Machine-learning estimates, not calculations

crystal	theory	remark	work of separation [J m⁻²]
Pt2Si(100)/NdSb(100) interface	ML-estimated r²SCAN+rVV10	-	1.9
R-3c IrF3(10-14) on P2/c ScNbO4(110)	ML-estimated r²SCAN+rVV10	-	2.4
Y4C5(010)/TaS2(0001) interface	ML-estimated r²SCAN+rVV10	-	2
Al(100)/Ti2InN(10-10) interface	ML-estimated r²SCAN+rVV10	-	1.6
K(111)/LaRh2(100) interface	ML-estimated r²SCAN+rVV10	-	1
Sm(0001)/CdAs2(100) interface	ML-estimated r²SCAN+rVV10	this method failed a lab check: work of separation	2
TaC(100)/ZrTe3(10-1) interface	ML-estimated r²SCAN+rVV10	-	1
CaGa2As2(10-14)/CaCd2Sb2(0001) interface	ML-estimated r²SCAN+rVV10	-	0.9
AlTi4N3(0001)/PaAs(100) interface	ML-estimated r²SCAN+rVV10	-	3.2
MgF2(101) with a Pd(111) overlayer	ML-estimated r²SCAN+rVV10	this method failed a lab check: a work of adhesion's change between two substrates	0.6
Ag2F(01-11)/Au(110) interface	ML-estimated r²SCAN+rVV10	-	1.7
BiI3(0001)/SrMg2N2(0001) interface	ML-estimated r²SCAN+rVV10	-	0.4
Cd(0001)/HoMg(100) interface	ML-estimated r²SCAN+rVV10	-	1.9
Ti8Se3(001)/CuGaSe2(110) interface	ML-estimated r²SCAN+rVV10	this method failed a lab check: work of separation	2
ZrOS(100)/tetragonal HfO2(001) interface	ML-estimated r²SCAN+rVV10	-	2
Pm-3m LaPb3(110) on P6/mmm TaB2(10-11)	ML-estimated r²SCAN+rVV10	-	1.7